Ag4Mg3AuF12 in P2_1/c, No. 14 by ML-r2SCAN -> E-modulus 66 GPa
Ba5Sb4Ag in P4/mmm, No. 123 by ML-r2SCAN -> E-modulus 38.2 GPa
CdBe3O4 in Fd-3m, No. 227 by ML-r2SCAN -> E-modulus 227 GPa
Tm2RhAs in P31 by ML-r2SCAN -> E-modulus 116 GPa
HfZrBiP in P63mc by ML-r2SCAN+rVV10 -> E-modulus 179 GPa
La8Al3Zn8In in Pm, No. 6 by ML-r2SCAN -> E-modulus 70 GPa
La2PtAu3Al4 in P-4m2 by ML-r2SCAN -> E-modulus 102 GPa
CeThN2 in R-3m by ML-r2SCAN -> E-modulus 217 GPa